Values estimated by a neural network for known or invented materials (not calculations)

We ran ML-r²SCAN on Tl3In in contact with a-HfO2, with 2 O/nm² at the interface (remark: a learned potential made the glass) and found that its work of separation with slabs frozen at the interface geometry is 1.62 J/m^2.
We ran ML-r²SCAN on Cu3Mg2AsO6 (C2/m, monoclinic) and found that its directionally averaged lattice thermal conductivity κl at room temperature for a monoisotopic composition (Peierls–Boltzmann equation, r2SCAN) is 20.7 W/mK.